Values estimated by a neural network for real and hypothetical materials

1. I-4 Ti3Ge(101)/P2/c InTaO4(010) stack: ML-r2SCAN+rVV10 minimum distance across the interface d_min 1.95 Å
2. P63mc AlN(11-20) on I-42m Ag2BaGeS4(110), fit 2: ML-r2SCAN+rVV10 minimum distance across the interface d_min 2.19 Å
3. Pm-3m NbRh3(111)/P-3m1 Sm2O2Se(01-11) stack: ML-r2SCAN+rVV10 minimum distance across the interface d_min 2.04 Å
4. Fm-3m Pt(111)/I4/mmm Ca4P2O(001) stack: ML-r2SCAN+rVV10 minimum distance across the interface d_min 2.43 Å
5. R-3m MoB2(01-12)/F-43m GaAs(110) stack, coincidence cell 3: ML-r2SCAN+rVV10 minimum distance across the interface d_min 2.11 Å
6. Cmce Bi2TeO6(010)/Ia-3 Gd2O3(110) stack: ML-r2SCAN+rVV10 minimum distance across the interface d_min 2.17 Å
7. Fm-3m Pt(111)/R-3m AgScO2(01-12) stack: ML-r2SCAN+rVV10 minimum distance across the interface d_min 2.13 Å
8. F-43m ErAuSn(110)/R-3m LaCuO2(01-12) stack: ML-r2SCAN+rVV10 minimum distance across the interface d_min 2.13 Å
9. P63/mmc Ti2InN(0001)/Pmmn Cu3Sn(100) stack: ML-r2SCAN+rVV10 minimum distance across the interface d_min 2.59 Å
10. P4/mmm FePt(001)/P63/mmc Ti2AlN(0001) stack: ML-r2SCAN+rVV10 minimum distance across the interface d_min 2.49 Å
11. P4/mmm FeNi(100)/P6/mmm YCo5(10-10) stack: ML-r2SCAN+rVV10 minimum distance across the interface d_min 2.32 Å
12. Fm-3m Al(110)/Im-3m Na(111) stack, coincidence cell 4: ML-r2SCAN+rVV10 minimum distance across the interface d_min 3.00 Å